ML estimates for real and hypothetical materials (not first-principles results).

crystal & symmetry & theory & largest squared electromechanical coupling factor for thickness-shear vibration [%] \\
\hline
BiRuMoO6 & P42nm & ML-r2SCAN+U and HSE06 & 4.1 \\